A fitted model's guesses for real and hypothetical materials (not calculations).

ML-r2SCAN meta-GGA run on CdTiRbAs₂ (R3, rhombohedral) finished: modulus of rigidity = 13.2 GPa